Estimates only: a machine-learned model predicted what each named method would give, and no value below is a calculation or measurement. Some random noise has been added.

The entry for substitutional bismuth on the Si site at the junction of YZn3 and Si (110) (remark: an idealized interface) records the ML-estimated r²SCAN segregation energy as -1.64 eV.
In ML-estimated HSE06, the binding energy E$_b$ (positive means attraction) for neutral pair from neutral constituents associated with the Ba–Bi complex (BaGe–BiO) in α-quartz germania (#152) is 5.5 eV.
The value we adopt for the ML-estimated r²SCAN+rVV10 relaxed film-substrate work of separation of TiN (001) deposited over fluorine at an areal density of 2.5 nm^-2 on rutile-type TiO2 (100) (remark: this method failed a lab check: a work of adhesion's change between two substrates) is 1.10 J m-2.
For the association energy (energy cost of separating the pair) for neutral pair from neutral constituents of a vacancy of In next to interstitial Li in zinc-blende InP (F-43m), ML-estimated HSE06 yields about 2.78 eV.
The predicted dopant segregation energy (positive if the dopant prefers the semiconductor interior to every interface site) for the chromium interstitial in the interfacial region of Li/Ge (111) (remark: an idealized interface), using ML-estimated r²SCAN, is -1.11 eV.
System: an added sulfur atom on top of the layer in the first coordination shell of scandium at a site normally held by W in ML WSe2; functional: ML-estimated HSE06; association energy (energy released on pairing, with all species neutral): 1.4 eV.
[ML-estimated HSE06] The pair binding energy (energy cost of separating the pair) for neutral pair from neutral constituents for antimony substituting for lanthanum complexed with tellurium substituting for oxygen in hexagonal La2O3 is 0.3 eV.
Next is an interface between ErS and Si (111) containing a single vanadium interstitial (remark: an idealized interface), where ML-estimated r²SCAN puts the bulk-to-interface transfer energy (dopant energy at the best interface site minus that in the semiconductor) at -1.7 eV.
Within ML-estimated r²SCAN, the minimum segregation energy (interface minus semiconductor interior, at the most favourable site) for substitutional magnesium at the TiGe2 (C54)/Ge (111) interface (remark: an idealized interface) comes to -1.6 eV.
ML-estimated r²SCAN+rVV10 predicts the separation energy per unit area (after relaxation, impurity kept on the side that minimizes the energy) for the interface between Nb (110) and YF3 (010) containing 7.2e14 atoms/cm² of sulfur (remark: this method failed a lab check: a work of adhesion's change between two substrates) to be 0.3 J m-2.
The ML-estimated r²SCAN value of the dopant segregation energy (best interface site relative to the semiconductor interior, negative if the interface is preferred) for ZrNi2Ga on Ge (110) with substitutional selenium on the Ge site at the interface (remark: an idealized interface) is about -3.2 eV.
Note that the ML-estimated HSE06 cluster binding energy (isolated neutral vacancy and dopants minus the neutral cluster) for the vacancy-centred Sn3BeV cluster in Si-I is about 4.1 eV.
Checked the ML-estimated r²SCAN segregation energy (best interface site versus semiconductor bulk, negative values favour pile-up) for the platinum interstitial where Hf5Ge3 meets Si (111) (remark: an idealized interface) and got about -2.65 eV.
The separation energy per unit area (after relaxation, impurity kept on the side that minimizes the energy) that ML-estimated r²SCAN assigns to AlN (11-20) coated with Re (0001), with hydrogen at a dose of 6.2e14 cm^-2 at the boundary (remark: not checked against measurements) is about 1.57 J m-2.
